None of the values below was calculated or measured; each is a machine-learned estimate of what the named method would yield. Some random noise has been added.

Within the ML-r2SCAN approximation, the work of separation (relaxed, with the impurity staying on whichever surface gives the lower energy) for Rh(111) on MgO(110) (rock salt structure) with B at a dose of 1.2e15 cm^-2 between them (remark: not checked against measurements) takes the value 2.3 J/m².
Property: neutral complex binding energy; system: Au occupying one Ge site in the first coordination shell of F at a site normally held by Ge in SiGe, ordered as zinc blende (the real alloy is random); ML-HSE06 value: 1.6 eV.
Density functional theory with ML-HSE06 puts the pair binding energy (neutral charge states, negative if unbound) for the 1NN complex of Cl substituting for Se with the Ti adatom in monolayer MoSe2 at about 2.9 eV.
The value we adopt for the ML-HSE06 binding energy (neutral pair relative to its separate neutral parts, positive if bound) of a single N interstitial directly beside substitutional Pt in Ge is 1.1 eV.
